{"formula": "Ba2SiO4", "sg": "P21/c, no. 14", "case": "temperature: 300", "xc": "ML-r2SCAN meta-GGA", "κL (avg., isotopically pure, 300 K, r2SCAN-BTE) [W/(m·K)]": 1.16}
{"formula": "glassy Mg15.1Al12.8Ta10.8O61.3", "xc": "an ML model of a learned potential", "dens. [g cm⁻³]": 4.96}